A fitted model's guesses for real and hypothetical materials.

Ti3O (10-10) on a rhombohedral Ga2O3 (10-11) substrate, coincidence cell 3 was studied in ML-r2SCAN+rVV10 (remark: this method failed a lab check), where its ideal work of separation equals 3.79 J/m^2.
Within ML-r2SCAN+rVV10 with HSE06 band edges, NbSe2 (0001)/BaO2 (110) (remark: this method failed a lab check) is found to have a barrier height ΦBn of 2.75 eV.